ML estimates for materials that may not exist (not first-principles results).

Q: What does ML-r²SCAN+rVV10 give for (NH4)2SO4 (C2/m)?
A: The CBM effective mass is 0.5 m₀.

Task: estimate the ML-r2SCAN result for NaLi4Ag3Mo4Se16 (P21, No. 4).
Answer: CBM effective mass 3 m₀

Q: What does ML-r²SCAN+U give for ScCrV2O6 (P1, No. 1)?
A: The CBM effective mass is 10 m₀.

Task: estimate the ML-r²SCAN+rVV10 result for C21H15NS2 (Cm, No. 8).
Answer: CBM effective mass 6 m₀

Q: What does ML-r2SCAN give for AgHg2PO4 (Pbam, No. 55)?
A: The CBM effective mass is 0.4 m₀.

Task: estimate the ML-r2SCAN result for Y3Au3BiSb3 (R3c).
Answer: CBM effective mass 0.27 m₀

Task: estimate the ML-r²SCAN+rVV10 result for Tl3BiI4Br2 (C2).
Answer: CBM effective mass 0.5 m₀

Q: What does ML-r2SCAN give for Cs2TiTa6O18 (P-3m1, No. 164)?
A: The CBM effective mass is 1.9 m₀.

Task: estimate the ML-r2SCAN result for RbCsV2O6 (C2/c).
Answer: CBM effective mass 7 m₀

Q: What does ML-r2SCAN give for K2Ba3SrAcRe3N10 (Ccc2, No. 37)?
A: The CBM effective mass is 1.6 m₀.

Q: What does ML-r2SCAN give for kiddcreekite Cu6SnWS8?
A: The CBM effective mass is 0.3 m₀.

Q: What does ML-r²SCAN+U+rVV10 give for TlFe2Br8 (P-1, No. 2)?
A: The CBM effective mass is 7 m₀.

Task: estimate the ML-r²SCAN+rVV10 result for B24H16N8O12 (P-1, No. 2).
Answer: CBM effective mass 3 m₀

Task: estimate the ML-r²SCAN+rVV10 result for Tl3PbZrTe4I (P21/c, No. 14).
Answer: CBM effective mass 0.6 m₀

Q: What does ML-r²SCAN+rVV10 give for BaAsS3 (P21/c, No. 14)?
A: The CBM effective mass is 1.9 m₀.

Q: What does ML-HSE06 with spin-orbit coupling where it matters, over all directions give for Pb2Ga2S5 (Pbca)?
A: The CBM effective mass is 0.7 m₀.

Q: What does ML-r²SCAN+rVV10 give for LiSbO2 (P21/c, No. 14)?
A: The CBM effective mass is 1.0 m₀.

Task: estimate the ML-r²SCAN+rVV10 result for Dy4H15N5O5S (P3).
Answer: CBM effective mass 0.5 m₀

Q: What does ML-r2SCAN give for SrP2TeO8 (P21/c, No. 14)?
A: The CBM effective mass is 3 m₀.

Task: estimate the ML-r²SCAN, over all directions result for Zn9GeS10 (C2221, No. 20).
Answer: CBM effective mass 0.6 m₀

Task: estimate the ML-r²SCAN+rVV10 result for LiLaTeSe (P3m1, No. 156).
Answer: CBM effective mass 0.8 m₀

Q: What does ML-r2SCAN give for Ge4O3S5 (P-1, No. 2)?
A: The CBM effective mass is 0.5 m₀.

Task: estimate the ML-r2SCAN result for SrBa2MoN4 (P-1).
Answer: CBM effective mass 1.1 m₀

Task: estimate the ML-r2SCAN result for Cs6MoO6 (R-3, No. 148).
Answer: CBM effective mass 1.2 m₀